Surrogate-model predictions

Crystal; Symmetry; System; Functional; Result
wurtzite GaN; -; nearest-neighbor pair of an extra, interstitial Cl atom and a Cu_Ga substitution; ML-predicted HSE06; binding energy of the neutral pair 3.16 eV
zinc-blende InP; -; Li_i defect directly beside As on the In sublattice; ML-estimated HSE06; binding energy of the pair in charge state +2 -0.22 eV
cuprite Cu2O; -; F on O's site next to interstitial Na; ML-predicted HSE06; binding energy at E_F = the conduction band's bottom 0.79 eV
hafnon (HfSiO4); -; nearest-neighbour pair of Ti on the Hf sublattice and the Ag-on-Hf substitution; estimated HSE06; complex binding energy for total charge -4 -0.73 eV
C; Fd-3m; In on C's site next to interstitial N; ML-estimated HSE06; binding energy (positive if they attract) (Fermi level at mid-gap) 1.65 eV
zinc-blende GaP; -; interstitial manganese beside silver in place of one gallium atom; ML-estimated HSE06; defect-pair binding energy for Ag_Ga(-1) + Mn_i(+1) → Ag_Ga–Mn_i(0) 1.58 eV
zinc-blende ZnS; -; Si_Zn-Cr_i pair; estimated HSE06; complex binding energy for total charge 0 1.05 eV
monoclinic HfO2; -; nearest-neighbor pair of interstitial N and a F_i interstitial; estimated HSE06; fixed-charge binding energy (q = -2) 0.18 eV
rhombohedral LaAlO3; -; Ca_La-Y_La pair; ML-HSE06; binding energy (positive if they attract) (Ca_La(0) + Y_La(+1) → Ca_La–Y_La(+1)) 0.25 eV
ZB GaAs; -; P at a Ga site next to Zn replacing a Ga atom; surrogate HSE06; binding energy (positive if they attract) (P_Ga(+1) + Zn_Ga(-1) → P_Ga–Zn_Ga(0)) 0.35 eV
diamond cubic Si; Fd-3m; single Zn atom replacing Si immediately neighbouring a single Au atom replacing Si; estimated HSE06; binding energy (positive if they attract) (Au_Si(+1) + Zn_Si(0) → Au_Si–Zn_Si(+1)) 1.63 eV
baddeleyite (ZrO2); -; one Mg atom in place of a host Zr atom and the Re-on-Zr substitution side by side; estimated HSE06; binding energy (positive if they attract) (Mg_Zr(0) + Re_Zr(+3) → Mg_Zr–Re_Zr(+3)) 0.3 eV